Surrogate-model predictions

At the surrogate r2SCAN+rVV10 level, KCuO₂ (010) on BAs (111)A shows an ideal work of separation of 0.24 J/m2.